A machine-learned model estimated all of the following values to approximate the stated functional; they are not calculations or measurements. Some random noise has been added.

What does estimated HSE06 give for the neutral-state binding energy of Sn substituting for Si paired with an extra Ni atom between lattice sites at nearest-neighbour distance in 3C-SiC? 0.6 eV.
The predicted pair binding energy (neutral charge states, negative if unbound) for a pair of adjacent defects in bulk hexagonal BN comprising an extra Na atom between lattice sites and As substituting for B, using estimated HSE06, is about 2.1 eV.
In the estimated HSE06 description of Bi on the O sublattice and an interstitial Au atom on neighbouring sites in rutile GeO2, the binding energy (separated minus paired, all defects neutral) is 1.3 eV.
In the estimated HSE06 description of the O_S substitutional defect and the C_S substitutional defect in adjacent positions in the MoS2 (P63/mmc) lattice, the binding energy (neutral pair relative to its separate neutral parts, positive if bound) is -0.1 eV.
For Si at a site normally held by O and the H_O substitutional defect side by side in β-Ga2O3 (remark: all defects neutral), we find the estimated HSE06 defect-pair binding energy to be -0.6 eV.
Estimated HSE06 | one Na atom in an interstitial position immediately neighbouring Mo on the Cd sublattice in CdTe (F-43m) | binding energy (drop in energy from two distant neutral defects to one neutral pair) | about 0.3 eV
For S on the O sublattice and substitutional Se on the O site in adjacent positions in the θ-Al2O3 lattice, estimated HSE06 gives the pair dissociation energy (energy needed to split the neutral pair into isolated neutral defects) as -1.36 eV.
Estimated HSE06 puts the binding energy (separated minus paired, all defects neutral) for CaF2 (Fm-3m) with the Co-on-Ca substitution sitting right next to one N atom in an interstitial position at about 6.91 eV.
Here the binding energy (neutral pair relative to its separate neutral parts, positive if bound) for substitutional Zn on the Sc site with interstitial Ru as its nearest neighbour in bixbyite Sc2O3 is given by estimated HSE06 as 4.82 eV.
